Throughout this document, values are a machine-learned model's estimates of what the named functional would produce, not calculations or measurements. Some random noise has been added.

Here the segregation energy for the P_Si substitutional defect at the interface of Si(110) with an overlayer of ScSn2 (remark: an idealized interface) is given by surrogate r2SCAN meta-GGA as about -0.8 eV.
In the surrogate HSE06 hybrid DFT description of a Cd_{Ge}-Na_{Ge} pair in diamond-cubic germanium (Fd-3m), the binding energy of the complex (neutral defects, isolated defects minus complex) is about 1.6 eV.
The surrogate HSE06 hybrid DFT result for the pair binding energy (energy cost of separating the pair) for neutral pair from neutral constituents of Hf on Si's site next to W on Si's site in 3C-SiC (F-43m) is 0.55 eV.
Method: surrogate HSE06 hybrid DFT; property: complex binding energy (positive = bound) for neutral pair from neutral constituents; structure: the P-B pair (P_{O}–B_{i}) in anatase TiO2 (I4_1/amd); value: 1.9 eV.
Using surrogate HSE06 hybrid DFT, we find that the E_b (neutral defects, energy released on pairing) for the vacancy–Sb complex (V_O–Sb_In) in InGaZnO4 (IGZO) (No. 10, alloy with ordered site occupancy) is 0.44 eV.
What does surrogate HSE06 hybrid DFT give for the binding energy (neutral defects, energy cost of separating the pair) of silicon incorporated on the oxygen sublattice next to beryllium incorporated on the aluminum sublattice (Si$_{\mathrm{O}}$–Be$_{\mathrm{Al}}$) in alpha-alumina (R-3c)? 2.76 eV.
Surrogate r2SCAN meta-GGA predicts the solute segregation energy (energy with the dopant at its preferred interface site less that with it in the semiconductor) for the PtSi/Ge(110) heterointerface hosting interstitial Na (remark: an idealized interface) to be -1.0 eV.
[surrogate HSE06 hybrid DFT] The pairing energy (isolated defects minus complex) for neutral defects for Al on Ge's site next to Cd on Ge's site in zinc-blende SiGe (F-43m, an ordered alloy) is 0.7 eV.
The separation energy per unit area (after relaxation, impurity kept on the side that minimizes the energy) obtained with surrogate r2SCAN+rVV10 for the Al3Sc(111)/rhombohedral trifluoride-structured AlF3(01-12) interface after the addition of 9.7e14 B atoms per square centimetre (remark: this method failed a lab check: a work of adhesion's change between two substrates) is 0.5 J m-2.
For the Eb (energy released on pairing) for neutral pair from neutral constituents of a defect pair of a Na-on-Ge substitution and a Ga-on-Ge substitution in zinc-blende SiGe (an ordered alloy), surrogate HSE06 hybrid DFT yields 1.2 eV.
With exchange and correlation described by surrogate r2SCAN meta-GGA, the work of separation after relaxation for Nb(110) in contact with B-ended CuAl2-structured Ta2B(001) across an interface containing an amount of Mg equivalent to 1 ML (remark: not checked against measurements) is about 2.83 J m-2.
Going by surrogate r2SCAN meta-GGA, the minimum segregation energy (interface minus semiconductor interior, at the most favourable site) for a single Sc interstitial at the Ge(001) face beneath a layer of Hf5Sn3 (remark: an idealized interface) should be -3.4 eV.
If surrogate r2SCAN meta-GGA is used for substitutional Te at the boundary between Si(001) and a film of HfMo2 (remark: an idealized interface), the resulting segregation energy (negative when the best interface site is more stable than a site inside the semiconductor) is -3.1 eV.
Within surrogate r2SCAN+rVV10, the relaxed work of adhesion for a layer of Sn(100) on a substrate of FeB-structured TiSi(210) with 4.1 atoms/nm² of B sandwiched between them (remark: this method has passed no lab check, and failed one on pairs that react) comes to about 1.60 J m-2.
Using surrogate HSE06 hybrid DFT, we find that the binding energy (positive if they attract) (between neutral defects) for O on N's site next to interstitial Nb in wurtzite GaN (P63mc) is 0.4 eV.
